Predictions of a model fitted to DFT for materials that may not exist (not calculations).

Crystal  Method  Remark  Static dielectric constant
amorphous Mg0.87Ti0.13O1.13  ML-r2SCAN  a learned potential made the glass  12.0
amorphous Zr0.61La0.39O1.805  ML-r2SCAN  a learned potential made the glass  24.6
amorphous Zn55Ga45 oxide  ML-r2SCAN  a learned potential made the glass  12.0
amorphous Zr0.24Te0.28Se0.48  ML-r2SCAN  a learned potential made the glass  21.8
amorphous In0.08Se0.92  ML-r2SCAN  a learned potential made the glass  10.5
non-crystalline Bi–Sr–Hf–O (21.3 at.% Bi, 17 at.% Sr, 4.3 at.% Hf and 57.4 at.% O)  ML-r2SCAN  a learned potential made the glass  16.9
amorphous Co80Zn11P9 oxide  ML-r2SCAN  a learned potential made the glass  12.1
amorphous BSiOxNy (B:Si = 73:27, O:N = 95:5)  ML-r2SCAN  a learned potential made the glass  3.64